compound & space group & system & theory & antisite pair formation energy (nearby sites) [eV] \\
\hline
WGe2 (tungsten digermanide) & P6222 & interchange of one Ge atom and one W atom, charge: 0 & ML-r2SCAN & 3.00 \\
MnGeAs2 & I-42d & Ge and Mn on each other's sites, charge: 0 & ML-r2SCAN & 1.18 \\
Bi2Pd2Fr & C2/m & interchange of one Bi atom and one Pd atom, charge: 0 & ML-r2SCAN+rVV10 & 1.75 \\
Hf5C3 & P63/mcm & interchange of one Hf atom and one C atom, charge: 0 & ML-r2SCAN & 9.03 \\
MnGe2 & I4/mcm & Mn and Ge on each other's sites, charge: 0 & ML-r2SCAN & 2.29 \\
Ta5Sr2O9 & P4/mmm & interchange of one Sr atom and one Ta atom, charge: 0 & ML-r2SCAN & 6.44 \\
RbIO2 & Cm & I and O on each other's sites, charge: 0 & ML-r2SCAN & 3.16 \\
Fe4Sr2CP3 & Amm2 & interchange of one Sr atom and one P atom, charge: 0 & ML-r2SCAN & 5.38 \\